Estimated by a model fitted to DFT

Formula  Method  Work of separation [J/m²]
MoP(10-11) on a PtSe2(0001) substrate  ML-r2SCAN+rVV10  1.31